Estimated by a model fitted to DFT

We ran ML-predicted HSE on a Te_O-Zr_Hf pair in monoclinic HfO2 (space group P2_1/c, monoclinic) (remark: shallow levels aren't counted) and found that its transition level ε(1-/2-) measured from the VBM is 5.36 eV. We ran estimated HSE on an Y_Hf-V_Zr pair in ordered Hf0.5Zr0.5O2 (space group Pc, monoclinic) (compositionally ordered alloy) (remark: shallow levels aren't counted) and found that its transition level ε(3-/5-) measured from the VBM is 2.19 eV. We ran surrogate HSE on Ag on Ga's site next to Be on Ga's site in wurtzite GaN (space group P63mc) (remark: shallow levels aren't counted) and found that its transition level ε(2-/3-) measured from the VBM is 2.29 eV. We ran ML-HSE on a Re_Al-W_Al pair in wurtzite AlN (space group P6_3mc, hexagonal) (remark: shallow levels aren't counted) and found that its transition level ε(0/1-) measured from the VBM is 4.4 eV.